## amorphous P57Si30Sc13
ML-r²SCAN results
remark: a learned potential made the glass
density: 3.16 g/cm³

## Y5Al2O12 in Pmn21
ML-r²SCAN+U results
remark: without LO-TO splitting
highest zone-center phonon frequency: 825 cm⁻¹

## Ba2Y4Ga2S3 in P-62m
ML-HSE06 results
predicted band gap: 0.00 eV

## amorphous HfO2-WO3-TeO2 (molar ratio 44:29:27)
ML-r²SCAN+rVV10 results
remark: a learned potential made the glass
formation energy: -2.57 eV/atom

## LaAl0.5In0.5O3/YLuO3 heterostructure grown on SrTiO3(001)
an ML model of a dielectric-dependent hybrid with spin–orbit coupling results
remark: this method failed a lab check
electron barrier from the first layer into the second: 0.44 eV

## Zn2Cd5In5B3Pd in C2/m
ML-r²SCAN results
resistivity at 300 K: 22.4 μΩ cm

## KAg(NO3)2 in P21/c
ML-r²SCAN results
static dielectric constant: 6.26

## ordered Zr4.5Ti1.5ZnOsRu6 in C2/m
ML-r²SCAN results
predicted band gap: 0.00 eV

## Y4Al4SnTe4S6 in R-3m
ML-r²SCAN+rVV10, quasi-harmonic to first order results
mean linear thermal expansion at 300 K by r2SCAN: 9.0 10⁻⁶/K

## ordered ZnTe0.5S0.5 in P-4m2, point defect Li_Zn, in the growth environment that most promotes this defect
ML-r²SCAN+rVV10 with HSE06 band edges results
remark: further charges may be stable
formation energy with Fermi level in mid gap: -0.10 eV

## LaY3Ag2 in P6/mmm, neutral point defect V_Y, yttrium-rich environment
ML-r²SCAN results
formation energy: 1.70 eV

## P4/mmm NbRu(101) on Pbam Bi2Al4O9(010)
ML-r²SCAN+rVV10 with HSE06 band edges results
remark: this method failed a lab check
electron barrier: 0.84 eV

## Te2W7Se10S8 in P-62c, T = 300 K
ML-r²SCAN results
isotopically pure lattice thermal conductivity: 26.2 W/(m K)

## Mg4Be6Hg3Se13 in I-4m2
ML-r²SCAN+rVV10 results
formation energy: -0.89 eV per atom

## C10H10N4O2S2 in P-1
ML-r²SCAN+rVV10 results
mean electron effective mass: 4.3 electron masses

## Au(001)/CaF2(111) (fluorite structure) interface
ML-r²SCAN+rVV10 with HSE06 band edges results
electron barrier: 4.62 eV

## In2TlP2 in P63/mmc, (0001) surface plane
ML-r²SCAN+rVV10 results
surface energy: 0.31 J/m²

## GaSb/AlAs0.625Sb0.375 heterostructure grown on GaSb(001)
ML-HSE06 with spin–orbit coupling results
remark: this method failed a lab check
hole barrier from the first layer into the second: 0.59 eV

## GeS in F-43m, point defect S_Ge, in the growth environment that most promotes this defect
ML-r²SCAN with HSE06 band edges results
remark: further charges may be stable
formation energy with Fermi level in mid gap: 1.15 eV

## amorphous P40Se60
ML-r²SCAN with HSE06's shift results
remark: a learned potential made the glass; this method failed a lab check
predicted Tauc gap: 1.75 eV

## InCuW2O8 in P-1, (001) surface, from the bulk band edges
ML-HSE06 results
ionization potential: 6.45 eV

## In0.8125Ga0.1875As0.875Sb0.125/GaAs0.375Sb0.625 heterostructure grown on Zn0.125Cd0.875Se(001)
ML-HSE06 with spin–orbit coupling results
remark: this method failed a lab check
electron barrier from the first layer into the second: 0.55 eV

## Y2LaGe3O9 in Cmmm, neutral point defect V_Y, yttrium-rich environment
ML-r²SCAN+U results
formation energy: 8.28 eV

## CrSBr in bilayer form
ML-r²SCAN+rVV10 results
remark: this method failed a lab check
work of separation: 0.239 J/m²

## Cd3Se2C in Cc, point defect C_Cd
ML-r²SCAN with HSE06 band edges results
remark: further charges may be stable
transition level above valence band (0/-1): 1.25 eV

## BaGaAs in Pmma
ML-r²SCAN+rVV10 results
bulk modulus: 43.2 GPa

## BaSb2(Te3O8)(TeO3)2 in C2/c, at 300 K
ML-r²SCAN results
isotopically pure lattice thermal conductivity: 1.04 W/(m K)

## ordered W4.75Mo0.25Si in P1, (1 0 0) surface plane
ML-r²SCAN results
surface energy: 3.13 J/m²

## In0.5625Al0.4375As0.375Sb0.625/InAs0.4375P0.5625 heterostructure grown on GaSb(001)
ML-HSE06 with spin–orbit coupling results
remark: this method failed a lab check
electron barrier from the first layer into the second: -0.62 eV

## VO2F·H2O in Pc, T = 300 K
ML-r²SCAN results
isotopically pure lattice thermal conductivity: 3.4 W/(m K)

## ScTh3P2O3N in P3m1
ML-r²SCAN results
hole mass: 0.93 m_e

## LaCu6Si2 in P4/mmm
ML-r²SCAN results
predicted band gap: 0.00 eV